Properties predicted by machine learning for known or invented materials (not calculations):

Compound	Symmetry	System	Theory	Remark	Result
Hg2P3Cl	No. 15	S_Cl, at the defect's most favorable μ limit	ML-r2SCAN with HSE06 band edges	further charges may be stable	defect formation enthalpy with the Fermi energy at midgap 0.68 eV
a-La0.55Si0.41Ta0.04O1.745	-	-	an ML model of a learned potential	-	specific mass 5.02 g/cm^3
ScPdZnAl	No. 216	(110)-oriented surface	ML-r²SCAN	-	work function Φ 3.95 eV
barium magnesium tungstate (100) (Fm-3m) deposited on cesium lead bromide (010) (Pnma)	-	-	ML-r2SCAN+rVV10	this method failed a lab check	work of interfacial separation 1.05 J/m2
amorphous Se33Ge4S63	-	-	an ML model of a learned potential	-	specific mass 2.74 g/cm^3
1L-Sb2Te3 in contact with CuZn (110)	-	-	ML-r2SCAN+rVV10	-	rigid work of separation 0.82 J/m2
a-Al0.6Si0.25Y0.15O1.625	-	-	ML-HSE06	a learned potential made the glass	predicted electronic band gap taking tail states into account 5.50 eV
CaMgAg2	No. 166	-	ML-r²SCAN	-	G 19.3 GPa
Al2Ga3Cu5S10	No. 11	-	ML-r2SCAN+rVV10	-	incompressibility 83 GPa
1L-WSSe (Se side down) in contact with iridium ditelluride	-	-	ML-r2SCAN+rVV10 with HSE06 band edges	this method failed a lab check	electron Schottky barrier 1.45 eV
Zr3Fe2Sn4	C2/m	-	ML-HSE06	-	predicted electronic band gap 0.00 eV
Zr5Ge3 (10-10) (P6_3/mcm) deposited on CuBSe2 (101) (I-42d)	-	-	ML-r2SCAN+rVV10	this method failed a lab check	work of interfacial separation 2.59 J/m2
YLuO3–KNb0.5Ta0.5O3 heterointerface on a (001) SrTiO3 substrate	-	-	an ML model of a dielectric-dependent hybrid+SOC	this method failed a lab check	electron barrier from YLuO3 into KTa0.5Nb0.5O3 -3.54 eV
Ba5PtZnGa18	P4/nmm	-	ML-r²SCAN	-	E_form -0.47 eV per atom
Mg6W5Mo	No. 71	-	ML-r²SCAN	-	Drude plasma frequency 3.35 eV
Fe40Hf14Ni46 amorphous alloy	-	-	ML-r²SCAN	a learned potential made the glass; the modulus is about 15% above a fully relaxed glass's	E 131 GPa
KAgTa2O6	R32	(21-31) surface, from the bulk band edges	ML-HSE06	-	E_vac − E_VBM 6.70 eV
Zn3BeS4	No. 121	Ni_Zn	ML-r2SCAN with HSE06 band edges	further charges may be stable	(+1/0) defect level above the top of the valence band 0.43 eV
Au2ThBr4Cl2	No. 136	-	ML-r2SCAN+rVV10	-	E_form -1.19 eV per atom
Ba3Y6Se8S4	No. 23	-	ML-r²SCAN	-	incompressibility 55 GPa
NiP on Ga2AsSb(110)	-	-	ML-r2SCAN with HSE06 band edges	this method failed a lab check	electron Schottky barrier 0.13 eV
BeNb2O6	No. 60	-	ML-r2SCAN+rVV10	-	predicted electronic band gap 3.59 eV
Zr2W3Er	No. 194	(0001)-oriented surface	ML-r²SCAN	-	surface energy 2.13 J/m2
KSn(Se2O4)F	No. 14	(10-1)-oriented surface, from the bulk band edges	ML-HSE06	-	E_vac − E_VBM 6.78 eV
Y7V12As7Pt38Rh	No. 160	-	ML-r²SCAN	without LO-TO splitting	highest optical phonon frequency at Γ 309 cm-1
K6NiBr8	Fm-3m	-	ML-HSE06	-	predicted electronic band gap 4.01 eV
a-Y0.55Si0.41Sr0.04O1.685	-	-	ML-r²SCAN	a learned potential made the glass	formation energy -3.45 eV per atom
BaSn2Te5	No. 56	-	ML-r²SCAN	-	E_form -0.69 eV per atom
a-Ge45Sb5Se29Si21	-	-	ML-r2SCAN+D3	a learned potential made the glass	predicted bandgap without tail states 1.34 eV
amorphous SiO2/HfO2 with a mixed-oxide dipole layer (75% Y, 25% Mo)	-	-	ML-r²SCAN	a learned potential made the glass; this method failed a lab check; the HfO2 is largely crystalline	ΔVth -0.318 V
NaInSn2Pb5O12	No. 6	absolute temperature 300 K	ML-r²SCAN	-	isotopically pure lattice thermal conductivity 1.59 W/mK
amorphous SiO2/HfO2 with a mixed-oxide dipole layer (50% In, 50% Yb)	-	-	ML-r²SCAN	a learned potential made the glass; this method failed a lab check; the HfO2 is largely crystalline	ΔVth -0.173 V